{"compound": "BaLiN", "space_group": "Pnma", "system": "neutral N-site vacancy, under nitrogen-rich conditions", "method": "ML-r²SCAN", "formation energy [eV]": 1.84}